Rough figures, taken from calculations and perturbed at random

1. crystalline InGaZnO4, with Ga and Zn ordered in rows, tin atom occupying an indium site next to the zinc vacancy: approximate HSE06 (remark: Sn_In–v_Zn can rearrange into a lower defect; the host may rearrange around v_Zn(0)) E_B (neutral) 2.33 eV
2. In0.5Ga0.5As, with In and Ga in alternate (001) planes (the real alloy is mostly random), Zn_i(+2): approximate HSE06 diffusion barrier (within the (0 0 1) plane) 0.77 eV